Predictions of a model fitted to DFT for possibly hypothetical materials (not calculations):

a-Nb0.9Hf0.1O2.45–WSe2 monolayer interface | ML-r2SCAN with hybrid band edges (remark: a learned potential made the glass; this method failed a lab check) | conduction band offset (CBO, Nb0.9Hf0.1O2.45 minus WSe2) -0.42 eV